Within ML-r²SCAN+rVV10, glassy tantalum-silicon-selenium-sulfur (10 at.% Ta, 11 at.% Si, 28 at.% Se and 51 at.% S) (remark: a learned potential made the glass) is found to have an E of 15.1 GPa. amorphous Si78Y15Al7 oxide was studied in ML-r²SCAN+rVV10 (remark: a learned potential made the glass), where its E equals 72 GPa. glassy P₁₃.₆Ta₈.₃Si₇.₇O₇₀.₃ was studied in ML-r²SCAN+rVV10 (remark: a learned potential made the glass), where its E equals 65 GPa. glassy Sn₂₀.₉Zn₁₁In₆.₁O₆₂ was studied in ML-r²SCAN+rVV10 (remark: a learned potential made the glass), where its E equals 118 GPa. glassy SiN₀.₂₃₅ (2.463 g/cm3) was studied in ML-r²SCAN+rVV10 (remark: a learned potential made the glass), where its E equals 136 GPa. amorphous Al81Co19 oxynitride with 13% N was studied in ML-r²SCAN+rVV10 (remark: a learned potential made the glass), where its E equals 160 GPa. glassy Si₁₈.₇Ta₈.₁P₄.₄O₆₈.₈ was studied in ML-r²SCAN+rVV10 (remark: a learned potential made the glass), where its E equals 66 GPa. glassy Ta₁₃.₉Hf₁₀.₄Al₄.₂Bi₃.₉O₆₇.₆ was studied in ML-r²SCAN+rVV10 (remark: a learned potential made the glass), where its E equals 106 GPa. Within ML-r²SCAN+rVV10, glassy bismuth-tellurium-sulfur (29 at.% Bi, 51 at.% Te and 20 at.% S) (remark: a learned potential made the glass) is found to have an E of 21.7 GPa. amorphous Fe68P9Si6B17 was studied in ML-r2SCAN meta-GGA (remark: a learned potential made the glass; the modulus is about 15% above a fully relaxed glass's), where its E equals 172 GPa. melt-quenched amorphous W₃TaSi was studied in ML-r2SCAN meta-GGA (remark: a learned potential made the glass; the modulus is about 15% above a fully relaxed glass's), where its E equals 224 GPa. amorphous Hf69Mg31 oxide was studied in ML-r²SCAN+rVV10 (remark: a learned potential made the glass), where its E equals 146 GPa.